Compound & Symmetry & System & Method & Remark & Result \\
\hline
amorphous Zr53W22Hf17S8 oxide & - & - & ML-r²SCAN with HSE06's shift & a learned potential made the glass; this method failed a lab check & predicted Tauc gap 4.28 eV \\
Ag2 Bi1 Fe1 Se4 & No. 121 & (1 0 2) facet & ML-DFT (r2SCAN) & - & ionization potential 5.40 eV \\
PdO2 & R-3m & - & ML-r²SCAN+rVV10 & - & formation energy -0.46 eV/atom \\
YTaO4(001) on top of HgCdTe2(001) [zincblende (100)] & - & - & ML-r²SCAN+rVV10 with HSE06 band edges & - & valence offset (film less substrate) -3.53 eV \\
InGaZnO4(11-20) covered by Sn(110) & - & - & ML-r²SCAN+rVV10 & this method failed a lab check & work of separation 1.03 J/m² \\
Ga3 In3 Mn2 O14 Sc3 & No. 166 & - & ML-DFT (r2SCAN) & without LO-TO splitting & highest zone-center phonon 706 cm-1 \\
Ti3C2Cl2/1L WSe2 junction & - & - & ML-r²SCAN+rVV10 with HSE06 band edges & this method failed a lab check & electron barrier 1.14 eV \\
La5SbTeIr2 & R3m & - & ML-r²SCAN+rVV10 & - & predicted band gap 0.00 eV \\
Zr & No. 194 & dilute O solute & ML-DFT (r2SCAN) & - & heat of solution from its element -3.61 eV \\
Cu1 La3 S7 Si1 & No. 173 & - & ML-r²SCAN+rVV10 & without LO-TO splitting & highest zone-center phonon 538 cm-1 \\
interface of InGaAs (In content 81.25%) with AlAsP (P content 43.75%), (110) orientation, at the in-plane lattice constant of In0.25Al0.75As & - & - & ML-HSE06+SOC & this method failed a lab check & hole barrier from the first layer into the second 0.83 eV \\
Mo2C contact on α-Ga2O3(0001) & - & - & ML-DFT (r2SCAN) & - & interface energy 1.26 J/m² \\
K2 O6 Sb1 Ta1 & No. 195 & - & ML-DFT (r2SCAN) & - & electron effective mass 0.61 m_e \\
Mg(10-10)/1L SnO junction & - & - & ML-r²SCAN+rVV10 & - & unrelaxed work of separation 0.37 J/m² \\
Ag3In contact on AlN(0001) & - & - & ML-r²SCAN with HSE06 band edges & this method failed a lab check & electron barrier 2.10 eV \\
Al1 Cu3 Li1 O6 Sb1 & No. 149 & - & ML-r²SCAN and HSE06 & - & electronic permittivity 4.36 \\
MgPd(111) on NaHF2(01-12) & - & - & ML-r²SCAN+rVV10 with HSE06 band edges & this method failed a lab check & electron barrier 2.03 eV \\
Nb2 Ni4 O9 & No. 165 & (0001) facet & ML-BEEF-vdW, on RPBE's structures & - & adsorption energy of O by BEEF-vdW 2.46 eV \\
Ge2 Mn1 Sr1 & No. 11 & - & ML-DFT (r2SCAN) & - & formation energy -0.45 eV/atom \\
Cu3Au(111) on In2O3(01−12) (corundum structure) & - & - & ML-r²SCAN+rVV10 with HSE06 band edges & - & electron barrier 0.06 eV \\
interface of InAlP (In content 56.25%) with In0.0625Al0.625Ga0.3125As, (001) orientation, at the in-plane lattice constant of InP & - & - & ML-HSE06+SOC & this method failed a lab check & electron barrier from the first layer into the second 0.07 eV \\
amorphous Sb65Mg35 oxide & - & - & an ML model of a learned potential & - & density 4.22 g/cm³ \\
Cu6 Ge5 & No. 167 & - & ML-r²SCAN+rVV10 & - & predicted band gap 0.00 eV \\
Cd1 F2 H1 K1 & No. 164 & - & ML-hybrid DFT (HSE06) & - & predicted band gap 4.18 eV \\
Pt3TlSe & P4mm & (001) surface & ML-DFT (r2SCAN) & - & adsorption energy of OOH by r2SCAN 4.16 eV \\
Ir1 O6 S1 Sr1 & No. 52 & - & ML-r²SCAN+U & without LO-TO splitting & highest zone-center phonon 1017 cm-1 \\
FePbF6 & P-1 & - & ML-r²SCAN+U & - & bulk modulus 18.5 GPa \\
Ba4 Lu1 O8 Sb1 & No. 65 & vacancy on the O sublattice & ML-DD-RSH-CAM & further charges may be stable & transition level above valence band (+1/0) 3.62 eV \\
Ca3 Ga1 Ni1 O8 Si1 & No. 2 & - & ML-hybrid DFT (HSE06) & - & predicted band gap 1.71 eV \\
Ga2 N2 Sr1 & No. 156 & - & ML-hybrid DFT (HSE06) & - & predicted band gap 1.61 eV \\
Cd2 Rh3 Si3 Ti3 Y1 & No. 119 & (1 0 0) facet & ML-DFT (r2SCAN) & - & surface energy 1.63 J/m2 \\
Fe1 Pt3 Y2 & No. 166 & Fe and Pt on each other's sites, charge: 0 & ML-DFT (r2SCAN) & - & energy to exchange two nearby atoms 0.78 eV \\